Surrogate-model predictions (not calculations)

According to ML-r²SCAN, Po$_{3}$Te$_{2}$Se$_{3}$S (C2/c, No. 15) has an optical dielectric constant calculated with r2SCAN of 23.

At the ML-r²SCAN level, InSb$_{3}$S$_{6}$ (P2$_{1}$/m, No. 11) shows an optical dielectric constant calculated with r2SCAN of 9.

At the ML-HSE level, alpha-strontium monouranate shows an ion-clamped dielectric constant of 4.8.

At the ML-r2SCAN and r2SCAN+rVV10 level, Os$_{3}$Sb$_{2}$S$_{4}$ (P2$_{1}$/c, No. 14) shows an ion-clamped dielectric constant of 17.

According to ML-r²SCAN, CaAg2SiF8 (P2/m) has an ion-clamped dielectric constant of 2.3.

At the ML-r2SCAN+rVV10 and PBEsol+U level, Sr2Y8Zn2SnS17 (P1) shows an ion-clamped dielectric constant of 6.8.

According to ML-r²SCAN, CdIn2Se4 (I-4) has an optical dielectric constant calculated with r2SCAN of 6.7.

At the ML-r²SCAN level, KZr2(AsO4)3 (R-3c) shows an ion-clamped dielectric constant of 3.0.

According to ML-HSE, MoCrF$_{6}$ (R$\bar{3}$, No. 148) has an ion-clamped dielectric constant of 2.7.

According to ML-HSE, Al$_{9}$MgCa$_{14}$Ge$_{8}$P$_{11}$ (Cm, No. 8) has an ion-clamped dielectric constant of 10.

At the ML-r²SCAN level, RbNaMgSnH6 (R3m) shows an optical dielectric constant calculated with r2SCAN of 3.9.

At the ML-r2SCAN and r2SCAN+rVV10 level, potassium metathiosilicate (C2/m, No. 12) shows an ion-clamped dielectric constant of 3.4.

According to ML-HSE, Na3SbO3 (I-43m) has an ion-clamped dielectric constant of 3.1.

At the ML-HSE06, on the structure from r2SCAN level, Hf2ZrTe15SeO54 (P21/c) shows an ion-clamped dielectric constant of 4.1.

According to ML-r²SCAN, lutetium digermanate (P2$_{1}$/c, No. 14) has an ion-clamped dielectric constant of 3.4.

According to ML-r2SCAN and r2SCAN+rVV10, Si$_{7}$Se$_{2}$ (I$\bar{4}$m2, No. 119) has an ion-clamped dielectric constant of 10.

At the ML-PBE0 level, Sr8In15AlO32 (R-3m) shows an ion-clamped dielectric constant of 3.5.

At the ML-r²SCAN level, ZnBeY$_{2}$Cl$_{2}$O$_{4}$ (P2$_{1}$2$_{1}$2, No. 18) shows an optical dielectric constant calculated with r2SCAN of 3.4.

At the ML-HSE level, Mg$_{3}$Ga$_{2}$O$_{6}$ (R$\bar{3}$c, No. 167) shows an ion-clamped dielectric constant of 3.3.

At the ML-r2SCAN and r2SCAN+rVV10 level, Sc$_{8}$Se$_{9}$S$_{3}$ (P23, No. 195) shows an ion-clamped dielectric constant of 8.

According to ML-r²SCAN, Cs3KCaBiAs (C2) has an ion-clamped dielectric constant of 5.9.

According to ML-HSE, Bi$_{3}$CrV$_{6}$Mg$_{6}$O$_{30}$ (P2$_{1}$/c, No. 14) has an ion-clamped dielectric constant of 4.3.

According to ML-r²SCAN, trihafnium tetranitride (I$\bar{4}$3d, No. 220) has an ion-clamped dielectric constant of 10.

At the ML-r²SCAN level, Be7SiN6 (C222) shows an optical dielectric constant calculated with r2SCAN of 4.4.

At the ML-r2SCAN+U and HSE06 level, MgZnO$_{2}$ (Pc, No. 7) shows an ion-clamped dielectric constant of 3.2.

At the ML-r²SCAN level, GaSiSbSe (R3m, No. 160) shows an optical dielectric constant calculated with r2SCAN of 10.

At the ML-HSE level, NaH$_{3}$S$_{2}$O$_{6}$ (Pc, No. 7) shows an ion-clamped dielectric constant of 2.3.

According to ML-HSE, Na2ZnBr4 (Pnma) has an ion-clamped dielectric constant of 2.8.

At the ML-HSE level, VMn$_{2}$Ca$_{2}$SbO$_{14}$ (P$\bar{3}$, No. 147) shows an ion-clamped dielectric constant of 4.0.

According to ML-r2SCAN and r2SCAN+rVV10, Cd$_{3}$Zn$_{2}$Mg$_{3}$Te$_{4}$Se$_{4}$ (Cc, No. 9) has an ion-clamped dielectric constant of 6.1.

At the ML-HSE level, calcium tantalum oxynitride (I4/mcm, No. 140) shows an ion-clamped dielectric constant of 6.2.

According to ML-r²SCAN, Ca2Zr2Bi2RuO11 (P2221) has an optical dielectric constant calculated with r2SCAN of 5.6.